These calculated values have been blurred a little, so none is exact

| Compound | Space group | Case | Method | (1-/2-) defect level above the top of the valence band [eV] |
|---|---|---|---|---|
| monoclinic hafnium oxide | P21/c, monoclinic | oxygen vacancy | approximate HSE06 | 5.25 |